## Al(111) on HfSi(111)
ML-r²SCAN+rVV10 results
remark: this method failed a lab check
interfacial cleavage energy: 2.38 J m-2

## monolayer SnS2 on Cd(0001)
ML-r²SCAN+rVV10 with HSE06 band edges results
remark: this method failed a lab check
n-type Schottky barrier height: 0.12 eV

## Bi3Ge5PoO15(BO3) (space group C2/c)
ML-DFT-r2SCAN results
remark: without LO-TO splitting
ω_max(Γ): 1120 cm^-1

## SrPd2As2 (space group P4/nmm), (001) surface
ML-DFT-PBEsol results
electron work function: 3.85 eV

## InAlAs₂(110)/RhSi interface
ML-DFT-r2SCAN results
interface energy E_int: 1.15 J m-2

## cubic SrZrO₃(100) deposited on CuGaSe₂(110), coincidence cell 2
ML-r²SCAN+rVV10 with HSE06 band edges results
valence band offset of SrZrO₃ with respect to CuGaSe₂: -2.03 eV

## Ca₃Si (space group #86)
ML-r²SCAN+rVV10 results
shear modulus of elasticity: 19.6 GPa

## Y12Co6Sb (space group Im-3)
ML-DFT-r2SCAN results
ωp: 1.30 eV